ML-HSE06+D3 predicts that Sr₂GaTiS₅ (Cmc2₁) has a predicted energy band gap of 2.23 eV.
ML-HSE06 gives Mg₂Al₂Co₆C₉ (P2₁/c) a predicted energy band gap of 0.00 eV.
ML-HSE06 gives RbNa2MoN3O17 (P-1) a predicted energy band gap of 3.33 eV.
ML-HSE06 gives Cs2Rb3Zr9IrO9 (C2/m) a predicted energy band gap of 0.00 eV.
ML-HSE06 gives Na₃YSc₂S₆ (P1̄) a predicted energy band gap of 2.96 eV.
ML-HSE06 predicts that Ti9H9NO4 (P-1) has a predicted energy band gap of 0.00 eV.
ML-HSE06+D3 predicts that Mo₂O₄(PO₄)F (P4̄2₁m) has a predicted energy band gap of 3.72 eV.
ML-HSE06 predicts that SrLaYPdO6 (P63/mmc) has a predicted energy band gap of 3.46 eV.
ML-HSE06 predicts that Mg₃GaRhO₆ (R3̄c) has a predicted energy band gap of 4.00 eV.
ML-HSE06 gives fluorite-type CoF₂ a predicted energy band gap of 5.59 eV.
ML-HSE06 predicts that Co₄O₇Te (Cm) has a predicted energy band gap of 2.17 eV.
ML-G0W0 with spin-orbit coupling gives TlY11O6F24 (P21) a predicted energy band gap of 5.83 eV.
ML-HSE06 gives Rb₅LaY₄Te₁₀ (P1̄) a predicted energy band gap of 2.18 eV.
ML-DD-RSH-CAM with spin-orbit coupling gives SrCa₄Cu₂SnTe₇ (Cm) a predicted energy band gap of 1.29 eV.
ML-HSE06 predicts that La4CS3 (R-3) has a predicted energy band gap of 0.00 eV.
ML-HSEsol predicts that ZnTe₂S₄ (P2/m) has a predicted energy band gap of 0.11 eV.
ML-GW (G0W0@r²SCAN) predicts that KNaBaO₂ (P2₁/m) has a predicted energy band gap of 4.54 eV.
ML-HSE06 gives CaHSbO₄·2H₂O (Cc) a predicted energy band gap of 5.28 eV.
ML-HSE06 predicts that YIr₃Si₇ (R3̄c) has a predicted energy band gap of 0.09 eV.
ML-HSE06 predicts that CoInTaSe3 (P21/m) has a predicted energy band gap of 0.14 eV.
ML-HSE06 gives LaTh₂OP₃ (P2₁/c) a predicted energy band gap of 0.72 eV.
ML-HSE06 predicts that AgSr₄Ge₅O₁₄(OH) (P2₁2₁2₁) has a predicted energy band gap of 3.64 eV.
ML-HSE06 gives ordered V₂Ni₄TeSe₀.₅S₁.₅Au₃ (P1) a predicted energy band gap of 0.00 eV.
ML-HSE06 gives ErCuOS (R3̄m) (remark: 4f levels left out) a predicted energy band gap of 2.67 eV.
ML-HSE06 gives AgZn₂AlS₄ (I4̄2m) a predicted energy band gap of 3.10 eV.
ML-HSE06 gives UTiSe₄ (P2/m) a predicted energy band gap of 0.67 eV.
ML-DD-r²SCANH with spin-orbit coupling gives KCu₃Zr₂O₆ (C2/c) a predicted energy band gap of 4.09 eV.
ML-HSE06 gives Fe₄Cu₄W₇SeO₃₂ (P1) a predicted energy band gap of 1.49 eV.
ML-HSE06 predicts that NaGd₃MgHfO₈ (P4̄2₁m) has a predicted energy band gap of 5.13 eV.
ML-HSE06 gives CdCuF₅ (P1̄) a predicted energy band gap of 2.92 eV.
ML-HSE06 predicts that GaPO₄ (R3̄) has a predicted energy band gap of 6.69 eV.
ML-HSE06 predicts that Rb2Pb2O3 (Pbcn) has a predicted energy band gap of 2.96 eV.